Estimated by a model fitted to DFT

Task: estimate the ML-estimated HSE06 hybrid DFT result for Nb on Hf's site next to Zr on Hf's site in monoclinic HfO2 (space group P21/c).
Answer: E_bind (Fermi level at the conduction band minimum, energy cost of separating the pair) -0.09 eV

Q: What does surrogate HSE06 hybrid DFT give for Cl on O's site next to Si on O's site in alpha-Al2O3 (space group R-3c) (remark: shallow levels aren't counted)?
A: The (+5/+3) charge transition level above the VBM is 1.98 eV.

Q: What does surrogate r2SCAN meta-GGA give for As migration by the vacancy mechanism in ZrN (space group Fm-3m) (rock-salt, on Zr's site, paired with a vacancy of Zr)?
A: The migration barrier is 3.07 eV.

Task: estimate the ML-predicted HSE06 hybrid DFT result for the sulfur–nitrogen complex (SN–NB) in h-BN (space group P63/mmc) (remark: shallow levels aren't counted).
Answer: (+2/+1) charge transition level above the VBM 0.07 eV